Estimates from a network trained on simulations for known or invented materials.

ML-HSE06 hybrid DFT run on N10H12Br10S8 [P-1], (001) surface, from the bulk band edges finished: ionisation energy = 6.24 eV
ML-HSE06 hybrid DFT run on Ba3La4O9(10-14) [R32, rhombohedral], from the bulk band edges finished: ionisation energy = 4.35 eV